Surrogate-model predictions

According to estimated r2SCAN, B(i)(+3) in Cu2O (cuprite) has an activation energy for migration of 0.89 eV.
At the surrogate r2SCAN level, As(i)(-1) in Ga2O3 (β-phase) shows a hopping barrier for long-range diffusion of 0.43 eV.
According to ML-predicted r2SCAN, Ti_i^+1 in monoclinic HfO2 has a migration energy of 2.86 eV.
At the ML-estimated r2SCAN level, S_i(-2) in GaN (space group P63mc) (wurtzite) shows a hopping barrier for long-range diffusion of 1.29 eV.
According to estimated r2SCAN, diffusing C interstitials carrying total charge -2 in GaSb (space group F-43m) (zinc-blende) has a migration barrier of 0.72 eV.
At the ML-r2SCAN level, Cl_N bound to a nearest-neighbour N vacancy carrying total charge -1 in AlN (wurtzite) shows an energy barrier for diffusion (excluding formation) of 4.98 eV.
According to ML-predicted HSE06, H_C bound to a nearest-neighbour C vacancy with charge +1 in SiC (4H) has a rate-limiting migration barrier of 2.76 eV.
At the ML-HSE06 level, the interstitial Mo atom, q = 0 in ZnTe (zinc-blende) shows a migration barrier of 1.06 eV.
According to ML-HSE06, Si atom at an interstitial site, q = +2 in WS2 (bulk 2H) has a migration barrier of 1.27 eV.
At the ML-HSE06 level, the +3 state of the Cl interstitial in Al2O3 (space group R-3c) (corundum) shows an activation energy for migration of 2.84 eV.
According to surrogate r2SCAN, the interstitial Br atom with charge -1 in rutile GeO2 has a migration barrier of 0.45 eV.
At the surrogate r2SCAN level, Se interstitial with charge +2 in SrTiO3 (tetragonal) shows a diffusion barrier of 1.16 eV.
At the surrogate r2SCAN level, F_i carrying total charge +1 in wurtzite ZnO shows a diffusion barrier of 1.23 eV.
According to ML-r2SCAN, Sn on N moving with a neighbouring V_N in rock-salt TiN has a migration energy of 3.98 eV.
According to ML-predicted r2SCAN, the +4 state of interstitial C atoms in Y3Al5O12 (space group Ia-3d) (garnet) has a migration energy of 1.4 eV.
At the surrogate HSE06 level, Mo(i) in the +2 charge state in InP (zinc-blende) shows a migration energy of 1.21 eV.